Estimated by a model fitted to DFT

ML-estimated r2SCAN+rVV10 predicts that Pm-3m CoGa (110)/Pnma LaYO3 (100) (remark: this method failed a lab check: work of separation) has a work of separation of 1.11 J/m².

ML-estimated r2SCAN+rVV10 gives TiN (001) deposited on rhombohedral MoB2-type MoB2 (01−12) (remark: this method has passed no lab check, and failed one on pairs that react) a work of separation of 2.09 J/m².

ML-estimated r2SCAN+rVV10 predicts that Fm-3m Co (110)/Pm-3m ErMg (111) has a work of separation of 3.34 J/m².

ML-estimated r2SCAN+rVV10 gives Fd-3m MgRh2O4(110) on Fd-3m ZnGa2O4(110) a work of separation of 3.01 J/m².

ML-estimated r2SCAN+rVV10 predicts that P4/mbm Mo3B2 (110)/P63/mmc La (0001) has a work of separation of 3.4 J/m².

ML-estimated r2SCAN+rVV10 predicts that Pb (001) deposited on Sn-terminated orthorhombic perovskite-type CaSnO3 (010) (remark: this method failed a lab check: a work of adhesion's change between two substrates) has a work of separation of 0.83 J/m².

ML-estimated r2SCAN+rVV10 predicts that Pm-3m RbAu (110)/Pnma LaGaO3 (100) has a work of separation of 0.66 J/m².

ML-estimated r2SCAN+rVV10 gives Pnma GdScO3 (100)/Pnma LaGaO3 (001) a work of separation of 2.94 J/m².

ML-estimated r2SCAN+rVV10 predicts that P63/mmc Co (0001)/P63mc CdS (11-20) (remark: this method failed a lab check: work of separation) has a work of separation of 1.57 J/m².

ML-estimated r2SCAN+rVV10 predicts that R-3m Ba2PCl (10-14)/P42/mnm TiO2 (100) has a work of separation of 0.87 J/m².

ML-estimated r2SCAN+rVV10 predicts that P4/nmm HfSiS (001)/Pnma Co2Si (100) has a work of separation of 2.44 J/m².

ML-estimated r2SCAN+rVV10 predicts that Fm-3m VN (100)/Pm-3m KMnF3 (100) (remark: this method failed a lab check: work of separation) has a work of separation of 1.92 J/m².

ML-estimated r2SCAN+rVV10 predicts that Pd(001) on NaTaO3(010) (orthorhombic perovskite structure) (remark: this method failed a lab check: a work of adhesion's change between two substrates) has a work of separation of 0.79 J/m².

ML-estimated r2SCAN+rVV10 gives P21/m HfS3 (001)/I4/mmm KAgO (101) a work of separation of 0.29 J/m².

ML-estimated r2SCAN+rVV10 gives Fm-3m Au (110)/I-43m Pd16S7 (110) a work of separation of 2.45 J/m².

ML-estimated r2SCAN+rVV10 predicts that P63/mmc Nb2GaC (0001)/P-3m1 MgO2H2 (0001) (remark: this method failed a lab check: work of separation) has a work of separation of 0.82 J/m².

ML-estimated r2SCAN+rVV10 predicts that Ag (001) deposited on berlinite-type GaPO4 (01−12) (remark: this method failed a lab check: a work of adhesion's change between two substrates) has a work of separation of 0.54 J/m².

ML-estimated r2SCAN+rVV10 predicts that Fm-3m Ir (111)/Pm-3m Ca3SnO (110) (remark: this method failed a lab check: work of separation) has a work of separation of 2.13 J/m².

ML-estimated r2SCAN+rVV10 gives P4/mmm MnPd(001) on Pmna PdP2O6(010) (remark: this method failed a lab check: work of separation) a work of separation of 1.39 J/m².

ML-estimated r2SCAN+rVV10 predicts that P63/mmc BaNiO3 (11-20)/R-3m KNdTe2 (10-14) has a work of separation of 1.35 J/m².

ML-estimated r2SCAN+rVV10 predicts that P-43m Cu3TaSe4(110) on R-3m Ba3As2O8(01-12) has a work of separation of 0.92 J/m².

ML-estimated r2SCAN+rVV10 predicts that Ti (0001) deposited on TiAl-terminated antiperovskite-type Ti3AlN (001) (remark: this method has passed no lab check, and failed one on pairs that react) has a work of separation of 3.59 J/m².

ML-estimated r2SCAN+rVV10 gives Cmcm ZrSi(010) on R-3m SrCN2(11-20) (remark: this method failed a lab check: work of separation) a work of separation of 0.67 J/m².

ML-estimated r2SCAN+rVV10 gives CoAl (110) deposited on B-terminated rhombohedral MoB2-type MoB2 (0001) (remark: this method has passed no lab check, and failed one on pairs that react) a work of separation of 3.82 J/m².

ML-estimated r2SCAN+rVV10 predicts that Pbcn W2C(101) on R-3m RbTmO2(0001) (remark: this method failed a lab check: work of separation) has a work of separation of 0.56 J/m².

ML-estimated r2SCAN+rVV10 gives I-42m V3S (110)/Im-3m Li (111) a work of separation of 1.7 J/m².

ML-estimated r2SCAN+rVV10 gives P63/mmc Ti3AlC2(0001) on P63/mmc Ti(10-11) a work of separation of 4.23 J/m².

ML-estimated r2SCAN+rVV10 gives I4/mmm TiAl3 (001)/Pm-3m BaSnO3 (100) (remark: this method failed a lab check: work of separation) a work of separation of 2.52 J/m².

ML-estimated r2SCAN+rVV10 gives P63/mmc Cr2AlC(0001) on C2/m Al2O3(100) (remark: this method failed a lab check: work of separation) a work of separation of 0.95 J/m².

ML-estimated r2SCAN+rVV10 gives Fm-3m LaBi(100) on P4132 Mo3Al2C(110) a work of separation of 1.91 J/m².

ML-estimated r2SCAN+rVV10 gives I41/amd Sn(100) on Fm-3m Rh(100) a work of separation of 3.58 J/m².

ML-estimated r2SCAN+rVV10 predicts that P63/mmc Ta2AlC (0001)/Pm-3n Mo3Ga (100) has a work of separation of 4.96 J/m².